Estimates, from a fitted model

ML-estimated fusion temperature [kelvin]:
Pd₂NaBr₃ = 686
NiSmN₂ (Amm2) = 1732
RbH₄Cl₅ = 274
GaGe (Pm3̄m) = 414
germanium antimonide (GeSb) = 716
In₂BeO₄ (Pnma) = 2057
ClN = 173
trifluoramine (NF₃) (Pnma) = 77.0
MnS₂O₂F₆ = 381
PSeBr₃ (Pnma) = 380
SrB₂Se₄ = 1061
Ca3La2Si3O12 = 1978
Li3TbI6 = 844
CrNb = 2138
Gd26Mn8Al9 = 1200
Na3PrCl6 = 845
Sn₈Co₂Yb = 960
I₆NaNb = 642
aluminium(II) oxide (AlO) = 1923
Fe₈In₉Mg₂₆ = 938
V2P0.64S0.36C = 2286
NbHf₅Si₅ = 2601
WBaO₃ = 2161
NdYb₃Rb₃I₁₅ = 867